Neural-network predictions for possibly hypothetical materials (not calculations).

[ML-r²SCAN] crystalline Nb3MoC4 on amorphous SiO2 (remark: a learned potential made the glass): unrelaxed work of separation = 0.72 J/m²
[ML-r2SCAN+rVV10] Cl1 I2 Na1 [Cm]: hole mass = 1.21 m_e
[ML-HSE06] Ni1 O4 Sc2 [Cmce]: estimated band gap = 4.13 eV
[ML-r2SCAN+rVV10] C20H28Cu3N4O16 [P-1]: mean electron effective mass = 21.0 m_e
[ML-r2SCAN+rVV10] amorphous Nb59Ti28Sc13 oxide (remark: a learned potential made the glass): density = 4.29 g/cm³
[ML-HSE06] As1 K1 Zn1 [P6_3/mmc]: electronic permittivity = 7.58
[ML-r²SCAN] Cu1 O3 Ta1 [P-1]: electronic permittivity = 5.39
[ML-r²SCAN] Co3Si4 [Fddd], (101) surface: surface energy = 1.70 J/m2
[ML-r2SCAN+rVV10] TiN(001) on Li2O(110) (antifluorite structure) (remark: this method failed a lab check): work of separation = 1.05 J/m²
[ML-r2SCAN with hybrid band edges] a-Ca2O3 on top of 4H-SiC (remark: a learned potential made the glass; this method failed a lab check): electron barrier = -0.40 eV
[ML-r²SCAN] Ca2 O6 Sc1 Ta1 [C2/m]: bulk modulus = 171 GPa
[ML-r2SCAN+rVV10 with HSE06 band edges] Pt3Sn (111) on top of orthorhombic perovskite-structured sodium tantalate (010): electron barrier = 0.94 eV
[ML-HSE06, on the structure from r2SCAN] B4 C1 N3 Rb1 [Pccn]: electronic permittivity in HSE06 = 4.26
[ML-r2SCAN+rVV10] Sb2 Sn1 Te4 [R3m]: shear modulus = 19.6 GPa
[ML-HSE06] Mo3 Se6 Te2 W1 [P3m1]: estimated band gap = 0.86 eV
[ML-r²SCAN] Ni1 O6 Pb1 U1 [P312], pair of Pb_Ni and Ni_Pb antisite defects, charge: 0: energy to exchange two nearby atoms = 0.90 eV
[an ML model of the study of adsorption in HSE06 (starting from r2SCAN's structures)] Au3 N6 Ti8(0001) surface [R-3m]: adsorption energy of F by HSE06 = 0.61 eV
[ML-r²SCAN] amorphous Sn77As15Ba8 oxide (remark: a learned potential made the glass): static dielectric constant = 13.6
[ML-HSE06] Bi1 K1 Na1 O4 [P3m1]: estimated band gap = 1.97 eV
[ML-r²SCAN] Co72Hf13Mo7B8 metallic glass (at.%) (remark: a learned potential made the glass): formation energy = 0.01 eV/atom
[ML-r²SCAN] Al1 Bi1 Ca1 O4 [Pnma]: mean linear thermal expansion at 300 K = 9.5 ppm/K
[ML-r²SCAN] K2 Mo6 Na4 O21(111) surface [I2_13], from the bulk band edges: ionization energy = 7.47 eV
[ML-r2SCAN+rVV10] BaMg2As2 (10-11) with a barium orthotitanate (001) overlayer (remark: this method failed a lab check): work of separation = 0.82 J/m²
[ML-r2SCAN+U+rVV10, with HSE06's ε∞] Ho1 O3 V1 [Pnma]: static dielectric constant = 16.8
[ML-r2SCAN with HSE06 band edges] Na on β-Ga2O3(001) (remark: this method failed a lab check): electron barrier = 0.11 eV
[ML-r2SCAN+rVV10] amorphous Sr39Hf35Y19Lu7 oxynitride with 18% N (remark: a learned potential made the glass): formation energy = -3.16 eV/atom
[ML-r2SCAN+rVV10] Be10 Mg1 P6 Sb4 [Pcca]: bulk modulus = 81 GPa
[ML-r2SCAN+rVV10] Br6 K1 Pb2 Tl1 [P1], temperature: 300 K: isotopically pure lattice thermal conductivity = 0.35 W/(m K)
[ML-r²SCAN] Au2 La4 Os3 Re6 Si15 [P3]: bulk modulus = 164 GPa
[ML-HSE06] CsLiBe2I6 [P1], (1-10) surface, from the bulk band edges: ionization energy = 6.77 eV
[ML-r²SCAN] Na1 P1 S4 Zn1(100) surface [I-4]: ionization energy = 6.47 eV
[ML-HSE06] Rb3CoI5 [I4/mcm], (211) surface, from the bulk band edges: ionization energy = 6.18 eV